# Estimates from a network trained on simulations for materials that may not exist

[ML-r²SCAN, quasi-harmonic to first order] Mg2GeTiP4 in No. 82: αV/3 at 300 K (r2SCAN) = 4.4 ppm/°C
[ML-r²SCAN, quasi-harmonic to first order] HfMnC2 in R-3m: αV/3 at 300 K (r2SCAN) = 6.2 ppm/°C
[ML-r²SCAN+rVV10, quasi-harmonic to first order] CsNa2TlTiO4 in No. 87: αV/3 at 300 K (r2SCAN) = 20.0 ppm/°C
[ML-r²SCAN, quasi-harmonic to first order] Mg4As6N12S in No. 217: αV/3 at 300 K (r2SCAN) = 2.7 ppm/°C